{"compound": "monoclinic Rb2U2S7", "space_group": "P2_1/c", "method": "ML-r²SCAN", "crystal binding energy relative to isolated atoms [eV atom⁻¹]": 4.52}